- YNaCr<sub>2</sub>O<sub>8</sub> (#82): ML-r²SCAN shifted to the HSE06 gap onset of direct absorption at 1 per μm 3.55 eV
- NaAcSiSe<sub>4</sub> (#11): ML-r²SCAN+rVV10 shifted to the HSE06 gap onset of direct absorption at 1 per μm 3.30 eV
- YNbO<sub>4</sub> (#88): ML-r²SCAN shifted to the HSE06 gap onset of direct absorption at 1 per μm 5.66 eV
- Ra<sub>2</sub>Y<sub>2</sub>Ti<sub>2</sub>V<sub>4</sub>O<sub>19</sub> (#12): ML-r²SCAN+U shifted to the HSE06 gap onset of direct absorption at 1 per μm 4.52 eV
- KCoHfO<sub>3</sub> (#14): ML-r²SCAN shifted to the HSE06 gap onset of direct absorption at 1 per μm 2.40 eV
- Fr<sub>3</sub>Bi<sub>2</sub>Cl<sub>9</sub> (#164): ML-r²SCAN shifted to the HSE06 gap + SOC onset of direct absorption at 1 per μm 2.95 eV
- Ga<sub>4</sub>GeSb<sub>2</sub>Se (#121): ML-r²SCAN+rVV10 shifted to the HSE06 gap onset of direct absorption at 1 per μm 0.82 eV
- Cs3KIn2O8 (C2/m): ML-r²SCAN shifted to the HSE06 gap onset of direct absorption at 1 per μm 4.07 eV
- LiSrLa<sub>9</sub>O<sub>15</sub> (#161): ML-r²SCAN shifted to the HSE06 gap onset of direct absorption at 1 per μm 5.26 eV
- C<sub>26</sub>H<sub>24</sub>N<sub>6</sub>O<sub>4</sub> (#2): ML-r²SCAN+rVV10 shifted to the HSE06 gap onset of direct absorption at 1 per μm 3.39 eV
- Y<sub>4</sub>GaN<sub>5</sub> (#63): ML-r²SCAN shifted to the HSE06 gap onset of direct absorption at 1 per μm 1.83 eV
- ZrF<sub>4</sub> (#14): ML-r²SCAN+rVV10 shifted to the HSE06 gap onset of direct absorption at 1 per μm 7.97 eV